# Machine-learning estimates for materials that may not exist

Within ML-r²SCAN, the (201) facet of LaS4SrY2 (space group No. 10) is found to have a work function of 2.0 eV. The (112) facet of MgPdTa6 (space group No. 123) was studied in ML-r²SCAN, where its work function equals 4.4 eV.